# Surrogate-model predictions

GaBrF₂ [P4/ncc] | ML-r2SCAN, averaged at 300 K, over all directions | direction-averaged hole mass 1.88 m_e
MgBaGe₂O₆ [C2/c] | ML-DFT-HSE06 | predicted band gap 4.92 eV
TlSO₂Br [Pmmn], neutral vacancy on the O sublattice, O-rich | ML-DFT-r2SCAN | defect formation energy 2.36 eV
amorphous Se₄₂As₄₁Sb₁₇ | ML-r2SCAN+D3 (remark: a learned potential made the glass) | formation energy -0.02 eV per atom
CuZn3InS5 [Cm] | ML-DFT-r2SCAN | ΔE_f -0.82 eV per atom
ScAl₃Si₈Ir₂Ru₆ [I4/mmm] | ML-DFT-r2SCAN | ΔE_f -0.76 eV per atom
CoCu₃S₄ [P4̄3m], (110) face | ML-r2SCAN+rVV10 | surface energy σ 0.75 J/m²
CuAl₂/α-Ga₂O₃(0001) metal-semiconductor junction | ML-r2SCAN with HSE06 band edges (remark: this method failed a lab check) | n-type Schottky barrier height -0.18 eV
La₄MnSe₇ [Cm] | ML-r2SCAN+rVV10 | electron band mass 0.61 m_e
Ni₃GeSe₂ [Immm], (103) face | ML-DFT-r2SCAN | vacuum work function 4.88 eV
La₂Si₂O₇(011)/AlGaAs₂(100) [zincblende (110)] interface | ML-r2SCAN+rVV10 (remark: this method failed a lab check) | work per unit area to separate the interface into two free surfaces 0.91 J/m²
Sr₃InAs₃ [Pnma], (101) face | ML-r2SCAN+rVV10 | surface energy σ 0.75 J/m²
InGaSb₂F₁₂ [R3̄], (21̄1̄3) face | ML-r2SCAN+rVV10 | surface energy σ 0.35 J/m²
NaZr₂(PO₄)₃ [R3̄c] | ML-DFT-r2SCAN | shear modulus 49 GPa
Mo3Re on amorphous ZrO2 | ML-DFT-r2SCAN (remark: a learned potential made the glass; this method failed a lab check) | effective work function of the metal on the dielectric 4.03 eV
Sr in Pt at 600 K | ML-DFT-r2SCAN | Gibbs free energy of grain boundary segregation -1.50 eV